Within ML-DFT (r2SCAN), Ni8SbP2 [C2/m] is found to have a plasma frequency of 3.58 eV.

MgN$_{3}$TaTi [C2/m, No. 12] was studied in ML-DFT (r2SCAN), where its plasma frequency equals 4.68 eV.